Surrogate-model predictions

When Co<sub>2</sub>B(211) with a MgAu(110) overlayer is calculated with estimated r²SCAN+rVV10, the work of separation is 2.82 J/m².
When Ge(100) with a FeNi<sub>3</sub>(100) overlayer is calculated with estimated r²SCAN+rVV10 (remark: this method failed a lab check: work of separation), the work of separation is 3.02 J/m².
We ran estimated r²SCAN+rVV10 on TaP(103) with a HfB<sub>12</sub>(110) overlayer and found that its work of separation is 3.06 J/m².
We ran estimated r²SCAN+rVV10 on Ta<sub>2</sub>O<sub>5</sub>(100) with a cubic CuI(110) overlayer and found that its work of separation is 0.23 J/m².
When SrTa<sub>2</sub>O<sub>6</sub>(100) with an AlGaAs<sub>2</sub>(100) [zincblende (110)] overlayer is calculated with estimated r²SCAN+rVV10, the work of separation is 1.52 J/m².
We ran estimated r²SCAN+rVV10 on SrZnF<sub>4</sub>(001) with a ScSb(100) overlayer (remark: this method failed a lab check: work of separation) and found that its work of separation is 0.88 J/m².
When BaMoO<sub>3</sub>(100) with a HfTe<sub>3</sub>(001) overlayer is calculated with estimated r²SCAN+rVV10, the work of separation is 1.18 J/m².
When BeF<sub>2</sub>(10-10) with a Ta<sub>5</sub>Ge<sub>3</sub>(110) overlayer is calculated with estimated r²SCAN+rVV10 (remark: this method failed a lab check: work of separation), the work of separation is 1.06 J/m².
When KNbO<sub>3</sub>(010) with an Al(100) overlayer is calculated with estimated r²SCAN+rVV10 (remark: this method failed a lab check: work of separation), the work of separation is 1.02 J/m².
When AgScO<sub>2</sub>(01-12) with an YF<sub>3</sub>(010) overlayer is calculated with estimated r²SCAN+rVV10, the work of separation is 0.92 J/m².
When the Cu<sub>3</sub>Au(111)/Li<sub>3</sub>PO<sub>4</sub>(110) (lithiophosphate type) interface is calculated with estimated r²SCAN+rVV10 (remark: this method failed a lab check: a work of adhesion's change between two substrates), the work of separation is 0.57 J/m².
We ran estimated r²SCAN+rVV10 on CsCl(110) with a PdGa(110) overlayer (remark: this method failed a lab check: work of separation) and found that its work of separation is 0.44 J/m².
When the Sn(100)/TiAl-terminated Ti<sub>3</sub>AlN(111) (antiperovskite type) interface is calculated with estimated r²SCAN+rVV10 (remark: this method has passed no lab check, and failed one on pairs that react), the work of separation is 2.65 J/m².
We ran estimated r²SCAN+rVV10 on the La(111)/VN(001) (rock salt type) interface (remark: this method has passed no lab check, and failed one on pairs that react) and found that its work of separation is 2.16 J/m².
We ran estimated r²SCAN+rVV10 on the Pt(111)/ZrO<sub>2</sub>(110) (polar orthorhombic hafnia structure) interface (remark: this method failed a lab check: a work of adhesion's change between two substrates) and found that its work of separation is 1.65 J/m².
We ran estimated r²SCAN+rVV10 on NiAl(110) with a Pd(111) overlayer and found that its work of separation is 4.12 J/m².
We ran estimated r²SCAN+rVV10 on R3m NiS(10-11) on Fd-3m LiZn(100) and found that its work of separation is 2.13 J/m².
When the Pd(001)/HfO<sub>2</sub>(100) (polar orthorhombic hafnia structure) interface is calculated with estimated r²SCAN+rVV10 (remark: this method failed a lab check: a work of adhesion's change between two substrates), the work of separation is 1.36 J/m².
When InGaO<sub>3</sub>(11-20) with a CuAlSe<sub>2</sub>(110) overlayer is calculated with estimated r²SCAN+rVV10, the work of separation is 1.38 J/m².
We ran estimated r²SCAN+rVV10 on LiOH(001) with a TiSi<sub>2</sub>(010) (Fddd) overlayer (remark: this method failed a lab check: work of separation) and found that its work of separation is 0.32 J/m².
When SrAl<sub>4</sub>O<sub>7</sub>(110) with a cubic C(111) overlayer is calculated with estimated r²SCAN+rVV10, the work of separation is 1.78 J/m².
We ran estimated r²SCAN+rVV10 on BaBiO<sub>3</sub>(010) with a RuO<sub>2</sub>(100) overlayer (remark: this method failed a lab check: work of separation) and found that its work of separation is 1.7 J/m².
When PtS(101) with a Mo<sub>2</sub>N(001) overlayer is calculated with estimated r²SCAN+rVV10 (remark: this method failed a lab check: work of separation), the work of separation is 2.55 J/m².
We ran estimated r²SCAN+rVV10 on AlGaN<sub>2</sub>(100) [wurtzite (11-20)] with a Ta<sub>4</sub>AlC<sub>3</sub>(0001) overlayer (remark: this method failed a lab check: work of separation) and found that its work of separation is 3 J/m².
When Im-3m W(100) on P63mc MgTe(10-10) is calculated with estimated r²SCAN+rVV10 (remark: this method failed a lab check: work of separation), the work of separation is 1.7 J/m².
When PbS(111) with a GaS(0001) overlayer is calculated with estimated r²SCAN+rVV10, the work of separation is 0.19 J/m².
When Pb<sub>3</sub>O<sub>4</sub>(110) with a Ni<sub>5</sub>Ge<sub>3</sub>(100) overlayer is calculated with estimated r²SCAN+rVV10 (remark: this method failed a lab check: work of separation), the work of separation is 1.16 J/m².
We ran estimated r²SCAN+rVV10 on CaO<sub>2</sub>H<sub>2</sub>(0001) with a TbVO<sub>4</sub>(100) overlayer and found that its work of separation is 0.58 J/m².
When Fm-3m Rh(100) on I4/mmm Pt2Si(100) is calculated with estimated r²SCAN+rVV10, the work of separation is 3.98 J/m².
We ran estimated r²SCAN+rVV10 on Fd-3m ZnAl2S4(110) on R-3c AlF3(11-20) and found that its work of separation is 0.91 J/m².
When CuAl(11-2) with a CoSi(110) overlayer is calculated with estimated r²SCAN+rVV10, the work of separation is 3.02 J/m².
We ran estimated r²SCAN+rVV10 on the NiAl(110)/PtSi(111) (MnP type) interface (remark: this method has passed no lab check, and failed one on pairs that react) and found that its work of separation is 2.84 J/m².